{"formula": "Ga₂₄Ge₁₆As₂₁Se₃₉ glass (at.%)", "xc": "ML-r²SCAN+D3", "remark": "a learned potential made the glass", "ΔEf [eV atom⁻¹]": -0.3}
{"formula": "FeSi₃/amorphous Al₂O₃ stack", "xc": "ML-DFT (r2SCAN)", "remark": "a learned potential made the glass; this method failed a lab check", "WF_eff [eV]": 4.1}
{"formula": "Al₄BiAs₃", "sg": "#215", "xc": "ML-hybrid DFT (HSE06)", "electronic part of the relative permittivity (εel)": 9}
{"formula": "K₂TiPoS₂", "sg": "#12", "xc": "ML-r²SCAN+rVV10", "formation energy [eV atom⁻¹]": -1.4}
{"formula": "AlP/InₓGa₁₋ₓAs (x = 0.875) interface, strained to AlAs₀.₉₃₇₅P₀.₀₆₂₅ (001)", "xc": "ML-HSE06 with spin–orbit coupling", "remark": "this method failed a lab check", "ΔEc (second layer relative to the first layer) [eV]": -0.3}
{"formula": "amorphous Zr35Ni65", "xc": "ML-DFT (r2SCAN)", "remark": "a learned potential made the glass", "energy of formation [eV atom⁻¹]": -0.3}
{"formula": "Ge3W4Se3S8", "sg": "P3", "case": "(10-10) surface", "xc": "ML-DFT (r2SCAN)", "surface energy [J/m²]": 1.4}
{"formula": "Ru₄Pt₅Zn", "sg": "#123", "xc": "ML-DFT (r2SCAN)", "estimated band gap [eV]": 0.0}